compound  symmetry  system  theory  antisite pair formation energy (nearby sites) [eV]
AlCu<sub>2</sub>Pd  F-43m  single Pd ↔ Cu site swap, charge: 0  ML-r2SCAN  0.27
Br<sub>4</sub>HgLi<sub>2</sub>  Pnma  single Li ↔ Hg site swap, charge: 0  ML-r2SCAN  0.47
AsCNTi<sub>3</sub>  P-3m1  single C ↔ As site swap, charge: 0  ML-r2SCAN  2.75
Ca2AuC  Cmcm  Au and Ca on each other's sites, charge: 0  ML-r2SCAN  2.64
Mg14TiZn  P-6m2  Zn and Ti on each other's sites, charge: 0  ML-r2SCAN  -0.04
As<sub>4</sub>InNbO<sub>14</sub>  Pna2<sub>1</sub>  single In ↔ Nb site swap, charge: 0  ML-r2SCAN  0.95
CaF<sub>8</sub>K<sub>2</sub>U  I-4m2  single Ca ↔ K site swap, charge: 0  ML-r2SCAN+U  -0.01
Co<sub>2</sub>NiSe<sub>4</sub>  Fd-3m  single Co ↔ Ni site swap, charge: 0  ML-r2SCAN  0.23
In<sub>5</sub>Mg<sub>2</sub>Rh  P4/mmm  single Mg ↔ Rh site swap, charge: 0  ML-r2SCAN  0.97
aluminum arsenate (AlAsO<sub>4</sub>)  P-1  single Al ↔ As site swap, charge: 0  ML-r2SCAN  2.63
AgAs<sub>6</sub>  R-3  single As ↔ Ag site swap, charge: 0  ML-r2SCAN  1.11
NiO<sub>2</sub>Rb  R-3m  single Ni ↔ Rb site swap, charge: 0  ML-r2SCAN  3.83